Estimates, from a fitted model

# ML-estimated thermal conductivity [W/(m K)]; ML-estimated coefficient of thermal expansion [10⁻⁶/K]; ML-estimated Young's modulus E [gigapascals]; ML-estimated bulk modulus K [GPa]
As1 Ir1 Mg1, 6.1 10.6 122 140
NaAg9O5, 1.0 13.6 37.1 70
Cl9 Cs1 K4 Zn2, 0.79 34.5 19.3 14
Br2 Cs1, 0.48 44.9 10.7 9
AgGa0.5Al0.5Cr4S8, 2.2 8.5 94 90
La2Zr1.2Sn0.8O7, 1.9 8.7 211 160
Mg3Tl2Si6O18, 3.7 6.3 163 120
Ag14 Cs1 H3 Se6, 0.24 24.3 31.8 43
Al0.4In0.6As, 5.9 5.3 83 67
B1 F5 Sr1, 2.2 19.8 56 46
Dy3Mg0.5Si0.98Ge0.02S7 (space group P63, #173), 1.0 10.8 90 74
As2 Ba3 O4 Sn1, 1.3 13.5 67 49
Ba1 Bi1 Ca1 F1 S3, 0.8 17.3 62 44
O25 Rh11 Te2 Tl2, 4.7 7.9 169 200
HfH5C5I3, 2.2 23.5 17.3 11
Ir1 Pr1 Se1, 5.7 9.8 102 110
Lu1 Sb1 Zn1, 16 14.2 100 67
Al1 As1 K1 Mn1 P1, 3.2 17.3 61 37
Li0.25K0.75F (space group Fm-3m, #225), 3.4 32.9 47.1 36
Mn3Ge2Te6, 1.6 12.5 36.4 28
As2 Hf1, 4.7 10.2 179 130
Er2Yb2Lu1.25Y0.75Si6O21, 4.0 3.6 189 150
Ca3PrVH6O10, 1.7 12.2 77 69
BeAl1.88Cr0.12O4, 17 6.9 359 230
LiY0.61Lu0.39F4, 4.3 13.0 94 80
Fe1 P1 Ta1, 9 8.1 361 240
As2 Na3 Se8 Sm1, 0.72 23.2 26.2 23
Ag1 Ga1 Se1 Te1, 0.9 7.7 47.1 46
In5P3O3, 5.1 8.7 68 67
Ag15 Cd4 Rb3 Se10 Te3, 0.21 23.7 34.4 40
Ba3Mn3Ge2SbO14, 1.7 8.7 101 90
NaCrSi0.74Ge1.26O6, 4.0 9.6 168 120